Estimated by a model fitted to DFT

With ML-estimated HSE06 hybrid DFT, we obtain for Sn at the Ga position adjacent to a Li interstitial defect in β-gallium(III) oxide a binding energy Eb (Sn_Ga^• + Li_i^• → (Sn_Ga–Li_i)^••, positive = bound) of -0.39 eV.
With ML-predicted HSE06 hybrid DFT, we obtain for Mg at a substitutional site adjacent to a Na interstitial defect in diamond (carbon) a binding energy Eb (Mg_C′ + Na_i^• → (Mg_C–Na_i)^×, positive = bound) of 2.76 eV.
With ML-estimated r2SCAN meta-GGA, we obtain for Si migration by the vacancy mechanism in ZrO2 (space group P42/nmc) (tetragonal, on Zr's site, paired with a vacancy of Zr, charge -4) a migration barrier of 3.5 eV.
With estimated HSE06 hybrid DFT, we obtain for Fe at the Hf position adjacent to Fe at the Hf position in monoclinic hafnia (remark: shallow levels aren't counted) a (3-/4-) level relative to the valence band maximum of 3.88 eV.
Calculations on Be at the Ca position adjacent to Na at the Ca position in fluorite calcium fluoride with ML-predicted HSE06 hybrid DFT (remark: shallow levels aren't counted) yield a (-/2-) level relative to the valence band maximum of 9.12 eV.
With ML-predicted HSE06 hybrid DFT, we obtain for Na at the Ga position adjacent to a vacancy on the Ga sublattice in wurtzite gallium(III) nitride (space group P6_3mc, no. 186) (remark: shallow levels aren't counted) a (2-/4-) level relative to the valence band maximum of 2.53 eV.
With estimated HSE06 hybrid DFT, we obtain for a vacancy on the O sublattice adjacent to a Cu interstitial defect in bixbyite indium(III) oxide a binding energy Eb (neutral defects, positive = bound) of 0.73 eV.
With ML-HSE06 hybrid DFT, we obtain for Ag at the Ga position adjacent to a Mn interstitial defect in InGaZnO4 (IGZO) (space group P2/m, no. 10) (chemically ordered alloy) a binding energy Eb (Ag_Ga′ + Mn_i^••• → (Ag_Ga–Mn_i)^••, positive = bound) of 2.6 eV.
Calculations on Y at the Zr position adjacent to Zn at the Zr position in ordered Hf0.5Zr0.5O2 (space group Pc, no. 7) (chemically ordered alloy) with ML-estimated HSE06 hybrid DFT yield a binding energy Eb (neutral defects, positive = bound) of 0.83 eV.
Calculations on Si at the Cd position adjacent to a vacancy on the Te sublattice in sphalerite-type cadmium telluride with ML-HSE06 hybrid DFT yield a binding energy Eb (Si_Cd^× + V_Te^× → (Si_Cd–V_Te)^×, positive = bound) of 0.57 eV.
Calculations on Ge at the Si position adjacent to Sb at the Si position in β-silicon nitride (space group P6_3/m, no. 176) with ML-estimated HSE06 hybrid DFT (remark: shallow levels aren't counted) yield a (-/3-) level relative to the valence band maximum of 4.98 eV.
Calculations on Bi on Ge's site next to Pd on Si's site in zinc-blende SiGe (space group F-43m) (an ordered alloy) with ML-predicted HSE06 hybrid DFT (remark: shallow levels aren't counted) yield a (+/0) level relative to the valence band maximum of 0.22 eV.
Calculations on Zn at the Hf position adjacent to Zr at the Si position in zircon-type hafnium orthosilicate with surrogate HSE06 hybrid DFT yield a binding energy Eb (Zn_Hf′′ + Zr_Si^× → (Zn_Hf–Zr_Si)′′, positive = bound) of 0.48 eV.
Calculations on Sb on W's site next to Ta on W's site in 2H-WSe2 (space group P63/mmc) with estimated HSE06 hybrid DFT yield a binding energy Eb (Sb_W′ + Ta_W′ + h⁺ → (Sb_W–Ta_W)′, positive = bound) of -0.15 eV.
Calculations on W migration by the interstitial mechanism in GaP (space group F-43m) (zinc-blende, charge +6) with surrogate r2SCAN meta-GGA yield a migration barrier of 2.31 eV.
Calculations on B at the Zn position adjacent to a Cu interstitial defect in zinc-blende ZnSe (space group F-43m, no. 216) with estimated HSE06 hybrid DFT (remark: shallow levels aren't counted) yield a (2+/0) level relative to the valence band maximum of 1.67 eV.
Calculations on Cl at the O position adjacent to W at the Al position in rhombohedral perovskite LAO with surrogate HSE06 hybrid DFT yield a binding energy Eb (neutral defects, positive = bound) of 0.84 eV.
Calculations on Be at the Zn position adjacent to Ga at the Zn position in wurtzite zinc(II) oxide (space group P6_3mc, no. 186) with ML-HSE06 hybrid DFT yield a binding energy Eb (EF = Ev + Eg/2, positive = bound) of -0.01 eV.
With estimated HSE06 hybrid DFT, we obtain for Fe at the Al position adjacent to Ta at the Al position in sapphire (aluminum oxide) a binding energy Eb (Fe_Al′ + Ta_Al^•• → (Fe_Al–Ta_Al)^•, positive = bound) of 1.57 eV.
With ML-estimated r2SCAN meta-GGA, we obtain for migration of the Bi interstitial in AlN (aluminum nitride) (space group P6_3mc, no. 186) (wurtzite, 1+ charge state) a migration barrier of 1.38 eV.
Calculations on migration of the Re interstitial in Si (silicon) (space group Fd-3m, no. 227) (diamond-cubic, 1- charge state) with estimated r2SCAN meta-GGA yield a migration barrier of 1.48 eV.
With ML-HSE06 hybrid DFT, we obtain for Ga on O's site next to interstitial Be in hexagonal La2O3 (space group P-3m1) (remark: shallow levels aren't counted) a (2-/3-) level relative to the valence band maximum of 4.77 eV.
Calculations on C at the O position adjacent to a Be interstitial defect in α-quartz silicon dioxide (space group P3_221, no. 154) with ML-predicted HSE06 hybrid DFT yield a binding energy Eb (EF = Ev + Eg/2, positive = bound) of 3.48 eV.
Calculations on Hf at the Ce position adjacent to Y at the Ce position in ceria (cerium dioxide) (space group Fm-3m, no. 225) with estimated HSE06 hybrid DFT (remark: shallow levels aren't counted) yield a (+/0) level relative to the valence band maximum of 0.78 eV.
With ML-estimated HSE06 hybrid DFT, we obtain for As on Mo's site next to Ba on Mo's site in 2H-MoS2 (space group P63/mmc) a binding energy Eb (As_Mo′ + Ba_Mo^× → (As_Mo–Ba_Mo)′, positive = bound) of 1.24 eV.
Calculations on a C interstitial defect adjacent to an O self-interstitial in rutile (titania) with ML-HSE06 hybrid DFT (remark: shallow levels aren't counted) yield a (4+/2+) level relative to the valence band maximum of 1.61 eV.
With ML-predicted r2SCAN meta-GGA, we obtain for N migration by the interstitial mechanism in Sc2O3 (space group Ia-3) (bixbyite, charge -1) a migration barrier of 1.52 eV.
Calculations on Hf on B's site next to Sc on B's site in h-BN (space group P63/mmc) with ML-HSE06 hybrid DFT yield a binding energy Eb (Hf_B^• + Sc_B^× → (Hf_B–Sc_B)^•, positive = bound) of 0.52 eV.
Calculations on Li on Cu's site next to interstitial Ni in Cu2O (space group Pn-3m) with ML-predicted HSE06 hybrid DFT yield a binding energy Eb (Li_Cu^× + Ni_i^× → (Li_Cu–Ni_i)^×, positive = bound) of 0.24 eV.